These calculated values have been blurred a little, so none is exact

According to approximate HSE, the vacancy–fluorine complex (V_O–F_O) in orthorhombic HfO2 (space group Pca2_1, #29) has a transition level below conduction band (+1/0) of 0.77 eV.